ML estimates for known or invented materials (not first-principles results):

## In0.5625Ga0.4375Sb/In0.875Al0.125As0.5Sb0.5 on GaSb(001)
ML-HSE06 + SOC results
remark: this method failed a lab check
hole barrier from the first layer into the second: 0.4 eV

## Si$_{0.9375}$Ge$_{0.03125}$Sn$_{0.03125}$/Ge$_{0.96875}$Si$_{0.03125}$ heterostructure grown on Ge(110)
ML-HSE06 + SOC results
remark: this method failed a lab check
hole barrier from the first layer into the second: -0.5 eV

## In$_{0.5}$Al$_{0.0625}$Ga$_{0.4375}$As/gallium antimonide heterostructure grown on InP(001)
ML-HSE06 + SOC results
remark: this method failed a lab check
hole barrier from the first layer into the second: -0.9 eV

## Zn$_{0.75}$Mg$_{0.25}$O/Zn$_{0.625}$Mg$_{0.375}$O heterostructure grown on Cd$_{0.0625}$Zn$_{0.9375}$O(0001)
ML-HSE06 + SOC results
remark: this method failed a lab check
hole barrier from the first layer into the second: 0.1 eV

## Cd$_{0.5625}$Mg$_{0.4375}$S$_{0.5}$Se$_{0.5}$/Ga$_{0.3125}$In$_{0.6875}$As heterostructure grown on InP(110)
ML-HSE06 + SOC results
remark: this method failed a lab check
hole barrier from the first layer into the second: -1.5 eV

## Mg$_{0.875}$Cd$_{0.125}$S/Ga$_{0.875}$In$_{0.125}$As heterostructure grown on GaAs(001)
ML-HSE06 + SOC results
remark: this method failed a lab check
hole barrier from the first layer into the second: -2.3 eV

## GaSb$_{0.4375}$P$_{0.5625}$/Ga$_{0.375}$In$_{0.625}$P heterostructure grown on GaAs(001)
ML-HSE06 + SOC results
remark: this method failed a lab check
hole barrier from the first layer into the second: 0.7 eV

## indium arsenide/Mg$_{0.3125}$Zn$_{0.6875}$Te heterostructure grown on GaSb(001)
ML-HSE06 + SOC results
remark: this method failed a lab check
hole barrier from the first layer into the second: 0.3 eV

## InP$_{0.8125}$As$_{0.1875}$/InP$_{0.875}$As$_{0.125}$ heterostructure grown on Si$_{0.125}$Ge$_{0.875}$(110)
ML-HSE06 + SOC results
remark: this method failed a lab check
hole barrier from the first layer into the second: 0.1 eV

## Ga$_{0.375}$In$_{0.625}$P/Al$_{0.5}$Ga$_{0.5}$As$_{0.75}$Sb$_{0.25}$ heterostructure grown on GaAs(001)
ML-HSE06 + SOC results
remark: this method failed a lab check
hole barrier from the first layer into the second: -0.6 eV

## Ga$_{0.5}$In$_{0.5}$As/gallium arsenide heterostructure grown on In$_{0.5}$Al$_{0.5}$As(001)
ML-HSE06 + SOC results
remark: this method failed a lab check
hole barrier from the first layer into the second: -0.2 eV

## In0.3125Ga0.6875As0.25P0.75/AlAs0.625Sb0.375 on InP(001)
ML-HSE06 + SOC results
remark: this method failed a lab check
hole barrier from the first layer into the second: 0.0 eV

## GaSb$_{0.3125}$As$_{0.6875}$/In$_{0.875}$Al$_{0.125}$As$_{0.625}$P$_{0.375}$ heterostructure grown on Ge(110)
ML-HSE06 + SOC results
remark: this method failed a lab check
hole barrier from the first layer into the second: 0.4 eV

## Al$_{0.75}$In$_{0.25}$N/Ga$_{0.125}$Al$_{0.875}$N heterostructure grown on GaN(0001)
ML-HSE06 + SOC results
remark: this method failed a lab check
hole barrier from the first layer into the second: 0.3 eV

## GaP$_{0.75}$As$_{0.25}$/gallium arsenide heterostructure grown on GaAs(110)
ML-HSE06 + SOC results
remark: this method failed a lab check
hole barrier from the first layer into the second: -0.2 eV

## Al$_{0.75}$Ga$_{0.25}$As$_{0.25}$Sb$_{0.75}$/Al$_{0.625}$Ga$_{0.375}$As$_{0.8125}$Sb$_{0.1875}$ heterostructure grown on InP(001)
ML-HSE06 + SOC results
remark: this method failed a lab check
hole barrier from the first layer into the second: 0.4 eV